Within ML-r²SCAN, LuBiO$_{3}$ [Cm, no. 8] (remark: without LO-TO splitting) is found to have a highest zone-center phonon of 610 cm⁻¹. Within ML-r²SCAN, CuMgP$_{2}$O$_{7}$ [P-1, no. 2] (remark: without LO-TO splitting) is found to have a highest zone-center phonon of 1191 cm⁻¹. Within ML-r²SCAN+rVV10, LaSc$_{3}$Te$_{4}$ [R3, no. 146] (remark: without LO-TO splitting) is found to have a highest zone-center phonon of 220 cm⁻¹. Within ML-r²SCAN+rVV10, C$_{4}$H$_{6}$MgN$_{6}$O$_{3}$ [P2$_{1}$/c, no. 14] (remark: without LO-TO splitting) is found to have a highest zone-center phonon of 3572 cm⁻¹. Within ML-r²SCANh, KTa7N9O2F5 [P-1] (remark: without LO-TO splitting) is found to have a highest zone-center phonon of 1022 cm⁻¹. Within ML-r²SCAN+U, NdMoO4 [Cmcm] (remark: without LO-TO splitting) is found to have a highest zone-center phonon of 857 cm⁻¹. Within ML-r²SCAN+U+rVV10, chromium oxide trifluoride (CrOF$_{3}$) [P4$_{2}$/mnm, no. 136] (remark: without LO-TO splitting) is found to have a highest zone-center phonon of 1040 cm⁻¹. CuScTi$_{11}$O$_{24}$ [P-1, no. 2] was studied in ML-r²SCAN+U (remark: without LO-TO splitting), where its highest zone-center phonon equals 831 cm⁻¹.